A fitted model's guesses for possibly hypothetical materials:

When Cr substituting for Nb (CrNb) in monoclinic indium niobate is calculated with ML-DD-RSH-CAM (remark: further charges may be stable), the acceptor ionization energy (-/0) is 2.2 eV.